Learned estimates of DFT results for possibly hypothetical materials (not simulated directly).

Task: estimate the ML-r2SCAN+rVV10 with HSE06 band edges result for TiAl(101) on Ta2O5(111) (B-type pentoxide structure).
Answer: Ec − EF at the interface 0.59 eV

Task: estimate the ML-r2SCAN result for the (001) surface of YRu2Sn2 in I4/mmm.
Answer: surface formation energy 0.92 J/m²

Task: estimate the ML-r2SCAN result for the (311) surface of Ca5Rh10Ga16 in F-43m.
Answer: surface formation energy 1.28 J/m²

Q: What does ML-r2SCAN give for a (100)-oriented PtCuZn3 surface in C2/c?
A: The work function Φ is 4.33 eV.

Task: estimate the ML-r2SCAN result for a dilute solid solution of manganese in aluminum (Al) in P63/mmc.
Answer: heat of solution with respect to the pure elemental solute -0.52 eV

Task: estimate the ML-r2SCAN result for crystalline Y/amorphous ZrO2, with 2 interfacial O atoms per nm² (remark: a learned potential made the glass).
Answer: work of separation W_sep without relaxation 5.12 J/m²

Task: estimate the ML-r2SCAN result for RbYF4 in Cmcm.
Answer: predicted bandgap 7.07 eV

Task: estimate the ML-r2SCAN+rVV10 with HSE06 band edges result for I4/mmm Bi2O2Se(112) on P21/m TiS3(001), fit 2.
Answer: valence band lineup (Bi2O2Se measured from TiS3) 0.42 eV